# Properties predicted by machine learning for possibly hypothetical materials

a-Se59Si21Ge15As5
functional: an ML model of a learned potential
ρ: 3.63 g/cm³

a-SiO2-TiO2-Al2O3 (molar ratio 94.4:4.1:1.5)
functional: an ML model of a learned potential
ρ: 2.17 g/cm³

a-S53Ge28Ga19
functional: an ML model of a learned potential
ρ: 3.49 g/cm³

amorphous Si68Ta30Y2 oxide
functional: an ML model of a learned potential
ρ: 3.69 g/cm³

a-Si0.76Al0.17Y0.07O0.94N0.63
functional: an ML model of a learned potential
ρ: 2.90 g/cm³

amorphous Si11As9S80
functional: an ML model of a learned potential
ρ: 2.04 g/cm³

a-Y0.53Si0.39Sc0.08O1.09N0.4
functional: an ML model of a learned potential
ρ: 4.27 g/cm³

a-Si0.4La0.31Y0.29O1.26N0.29
functional: an ML model of a learned potential
ρ: 4.77 g/cm³

a-SiO2–Al2O3 (71.8 mol% SiO2, 28.2 mol% Al2O3)
functional: an ML model of a learned potential
ρ: 2.42 g/cm³

a-S71Sb17Ge12
functional: an ML model of a learned potential
ρ: 3.09 g/cm³

amorphous Si34Ga15S22Te29
functional: an ML model of a learned potential
ρ: 3.66 g/cm³

a-Se46S30Si16Ge8
functional: an ML model of a learned potential
ρ: 2.84 g/cm³

a-Te53Ge28Sb19
functional: an ML model of a learned potential
ρ: 5.75 g/cm³

a-Si0.67Sc0.33O0.96N0.59
functional: an ML model of a learned potential
ρ: 3.02 g/cm³

a-Te78Ga13Sb9
functional: an ML model of a learned potential
ρ: 5.70 g/cm³

amorphous Y63As30Al7 oxynitride with 12% N
functional: an ML model of a learned potential
ρ: 4.75 g/cm³

a-Se82Sn18
functional: an ML model of a learned potential
ρ: 4.33 g/cm³

a-Al36S35Si15Ga14
functional: an ML model of a learned potential
ρ: 3.06 g/cm³

amorphous As66Ta34 oxide
functional: an ML model of a learned potential
ρ: 4.77 g/cm³

amorphous Si82La13Mg5 oxide
functional: an ML model of a learned potential
ρ: 2.76 g/cm³

amorphous Al59Sc26La11Sb4 oxide
functional: an ML model of a learned potential
ρ: 3.78 g/cm³

a-As67Se25Ga8
functional: an ML model of a learned potential
ρ: 4.59 g/cm³

amorphous Si19As10Se38S33
functional: an ML model of a learned potential
ρ: 2.80 g/cm³

amorphous Al45Mg31As24 oxide
functional: an ML model of a learned potential
ρ: 3.19 g/cm³

a-Te55Si45
functional: an ML model of a learned potential
ρ: 4.10 g/cm³

a-Al2O3-Y2O3-Sc2O3 (molar ratio 59:22:19)
functional: an ML model of a learned potential
ρ: 3.69 g/cm³

a-Se46Ga29Si25
functional: an ML model of a learned potential
ρ: 4.09 g/cm³

amorphous La49Si31Sr10Ti10 oxide
functional: an ML model of a learned potential
ρ: 4.86 g/cm³

a-Si0.52Sr0.48O1.16N0.24
functional: an ML model of a learned potential
ρ: 3.62 g/cm³

a-SiO2–MgO (64 mol% SiO2, 36 mol% MgO)
functional: an ML model of a learned potential
ρ: 2.45 g/cm³

amorphous Si40Ta33Y27 oxide
functional: an ML model of a learned potential
ρ: 4.90 g/cm³

a-SiO2–La2O3–Sc2O3 (67.5 mol% SiO2, 28.5 mol% La2O3, 4 mol% Sc2O3)
functional: an ML model of a learned potential
ρ: 4.34 g/cm³